Properties predicted by machine learning (not simulated directly):

According to ML-r²SCAN with hybrid band edges, a-Si$_{0.8}$Sc$_{0.2}$O$_{1.9}$ deposited on Si (remark: a learned potential made the glass; this method failed a lab check) has an electron injection barrier of 2.72 eV.
According to ML-r²SCAN+rVV10, tetragonal CuAg2AsI4 (I-42m, No. 121) has a B$_0$ of 32.0 GPa.
At the ML-r²SCAN+rVV10 level, ordered BiAs$_{0.75}$P$_{0.25}$ (Pm) shows a B$_0$ of 41.2 GPa.
At the ML-HSE06 + spin-orbit coupling level, the In$_{0.3125}$Ga$_{0.6875}$As$_{0.125}$Sb$_{0.875}$/GaAs$_{0.875}$P$_{0.125}$ interface, coherently strained to (001)-oriented In$_{0.125}$Al$_{0.875}$Sb (remark: this method failed a lab check) shows a valence band discontinuity ΔE$_v$ (positive if higher in In$_{0.3125}$Ga$_{0.6875}$As$_{0.125}$Sb$_{0.875}$) of 0.13 eV.
At the ML-r²SCAN+rVV10 level, LaNi$_2$Ge$_4$Bi (Cmcm) shows a shear elastic modulus of 43.5 GPa.
According to ML-DFT-r2SCAN, AlCrPd (R$\bar{3}$m) has an enthalpy of formation of -0.41 eV per atom.
At the ML-HSE06 + spin-orbit coupling level, CdIn$_4$As$_4$S (R3m) shows an electron effective mass m* of 0.052 m_e.
At the ML-DFT-r2SCAN level, Nb$_2$Fe$_3$Ge (R$\bar{3}$m) shows a room-temperature resistivity of 66 μΩ cm.
According to ML-r²SCAN+rVV10, SrCaZnSb2 (Cmc21) (at 300 K) has a lattice thermal conductivity κ$_l$ in the absence of isotopic disorder of 1.77 W/(m·K).
According to ML-r²SCAN+rVV10 with HSE06 band edges, P4/nmm CaHI(001) on I41/a HfGeO4(112), fit 4 has a valence band discontinuity ΔE$_v$ (positive if higher in CaHI) of 1.92 eV.
According to an ML model of a dielectric-dependent hybrid + spin-orbit coupling, the Y$_{0.5}$Bi$_{0.5}$InO$_3$/PbZrO$_3$ interface, coherently strained to (001)-oriented K$_{0.5}$Na$_{0.5}$TaO$_3$ (remark: this method failed a lab check) has a conduction band discontinuity ΔE$_c$ (positive if higher in PbZrO$_3$) of -1.08 eV.
At the ML-r²SCAN+rVV10 level, BaCu2N2 (I4/mmm) shows an enthalpy of formation of -0.14 eV per atom.